Estimates from a network trained on simulations for possibly hypothetical materials (not first-principles results):

ML-GW (G0W0 from r2SCAN) run on CaBeSO in I4̄2d finished: estimated VBM–CBM gap = 5.72 eV
ML-DFT (r2SCAN) run on W₂Ag₅Cu₂ in I4/mmm finished: compression modulus = 142 GPa
ML-hybrid DFT (HSE06) run on LaAcRu2O7 in Imma finished: estimated VBM–CBM gap = 0.95 eV
an ML model of a calculation of effective masses (r2SCAN on HSE06's structure, without spin-orbit coupling) run on indium(II) chloride (InCl₂) in Pnna finished: direction-averaged hole mass = 2.93 m_e